Machine-learning estimates for materials that may not exist (not first-principles results):

Within ML-HSE06 + SOC, the In<sub>0.5625</sub>Al<sub>0.4375</sub>As<sub>0.9375</sub>Sb<sub>0.0625</sub>/In<sub>0.6875</sub>Al<sub>0.3125</sub>As<sub>0.75</sub>Sb<sub>0.25</sub> heterojunction (substrate: InP(001)) (remark: this method failed a lab check) is found to have a conduction band offset (In<sub>0.6875</sub>Al<sub>0.3125</sub>As<sub>0.75</sub>Sb<sub>0.25</sub> relative to In<sub>0.5625</sub>Al<sub>0.4375</sub>As<sub>0.9375</sub>Sb<sub>0.0625</sub>) of -0.08 eV.
Co<sub>3</sub>Hf on top of a-HfO<sub>2</sub> was studied in ML-r2SCAN (remark: a learned potential made the glass; this method failed a lab check), where its effective work function equals 3.89 eV.
Within ML-r2SCAN, GaSb(110) with a NbIr overlayer is found to have an interfacial energy γ of 0.83 J/m2.
Mg<sub>2</sub>Co<sub>2</sub>SnPO<sub>8</sub> (P-1, no. 2) was studied in ML-r2SCAN+rVV10 (remark: without LO-TO splitting), where its highest optical phonon frequency at Γ equals 986 cm⁻¹.
Within ML-HSE06 + SOC, the In<sub>0.125</sub>Al<sub>0.8125</sub>Ga<sub>0.0625</sub>P/Si<sub>0.5</sub>Ge<sub>0.375</sub>Sn<sub>0.125</sub> heterojunction (substrate: AlAs(001)) (remark: this method failed a lab check) is found to have a conduction band offset (Si<sub>0.5</sub>Ge<sub>0.375</sub>Sn<sub>0.125</sub> relative to In<sub>0.125</sub>Al<sub>0.8125</sub>Ga<sub>0.0625</sub>P) of 0.14 eV.
the AuAl<sub>2</sub>(111)/single-layer BiOBr junction was studied in ML-r2SCAN+rVV10, where its work of adhesion W<sub>adh</sub> for rigid separation equals 0.33 J/m2.
Within ML-r2SCAN, Ga<sub>2</sub>AsSb(001) with a Ta<sub>2</sub>Co overlayer is found to have an interfacial energy γ of 0.76 J/m2.
Within ML-r2SCAN, BP(001) with a RhO<sub>2</sub> overlayer is found to have an interfacial energy γ of -2.89 J/m2.
Within ML-r2SCAN and r2SCAN+rVV10, cadmium aluminum sulfide (CdAl<sub>2</sub>S<sub>4</sub>) (I-4, no. 82) is found to have a static relative permittivity of 7.5.
Within ML-r2SCAN, Li<sub>2</sub>YTiAgO<sub>5</sub>(101) (Pm, no. 6) is found to have a surface formation energy of 0.80 J/m2.
Within ML-r2SCAN+rVV10, ZnIn<sub>2</sub>SiSb<sub>4</sub>(102) (I-42m, no. 121) is found to have a valence band maximum below the vacuum level of 4.79 eV.
Within ML-r2SCAN+rVV10, the (11-1) surface of ScHP2O7 (P21/c) is found to have a valence band maximum below the vacuum level of 8.00 eV.
Mg<sub>6</sub>TaSb<sub>3</sub>Se<sub>16</sub> (P4<sub>2</sub>/nmc, no. 137) was studied in ML-r2SCAN, where its static relative permittivity equals 12.2.
Within ML-r2SCAN, Sr<sub>7</sub>La<sub>3</sub>Si<sub>4</sub>N<sub>3</sub>O<sub>2</sub> (P4/mmm, no. 123) is found to have a heat of formation of -1.32 eV/atom.
A single F ↔ O site swap in Gd(SO<sub>3</sub>)F (P2<sub>1</sub>/m, no. 11) (charge: 0) was studied in ML-r2SCAN, where its close anti-site pair energy equals 2.43 eV.
Within ML-HSE06, a N vacancy (V<sub>N</sub>) in Sr<sub>3</sub>BN<sub>3</sub> (P4/mmm, no. 123) (remark: further charges may be stable) is found to have a trap level E<sub>t</sub> − E<sub>v</sub> (+/0) of 1.35 eV.